Estimated by a model fitted to DFT

Compound & Symmetry & Case & Functional & Remark & Result \\
\hline
h-BN & P63/mmc & As substituting for N next to a single Cu atom replacing B & estimated HSE06 & shallow levels aren't counted & transition level above valence band (0/-1) 2.83 eV \\
monoclinic HfO2 & - & Ti on the Hf sublattice paired with the Na_Hf substitutional defect at nearest-neighbour distance & ML-HSE06 & - & binding energy (positive if they attract) (Fermi level at the host's own trapped hole's level) 0.17 eV \\
monoclinic ZrO2 & - & F interstitial beside an O vacancy & ML-HSE06 & - & binding energy (positive if they attract) (v_O(+2) + F_i(0) → v_O–F_i(+2)) 0.87 eV \\
wurtzite AlN & - & Cd on Al's site next to Cd on Al's site & estimated HSE06 & shallow levels aren't counted & transition level above valence band (0/-1) 0.84 eV \\
hexagonal GaN & - & boron substituting for gallium next to a chlorine atom at an interstitial site & ML-predicted HSE06 & - & defect-pair binding energy for B_Ga(0) + Cl_i(-1) → B_Ga–Cl_i(-1) 1.03 eV \\
SiC & P63mc & Ru substituting C and migrating via a C vacancy with charge -2, 4H & ML-HSE06 & - & kinetic barrier to long-range diffusion 4.21 eV \\
HfZrO4 & Pc & O_Hf-O_i complex, an ordered alloy & ML-predicted HSE06 & shallow levels aren't counted & energy of the -2/-4 transition above the valence band top 3.58 eV \\
zinc-blende GaAs & - & Ag_Ga-V_Ga pair & ML-HSE06 & - & binding energy (positive if they attract) (between neutral defects) 0.95 eV \\